Sn (No. 166), dilute Mn solute by ML-r2SCAN+rVV10 → heat of solution from its element 1.0 eV
Zr (No. 194), dilute Mn solute by ML-r2SCAN → heat of solution from its element 0.4 eV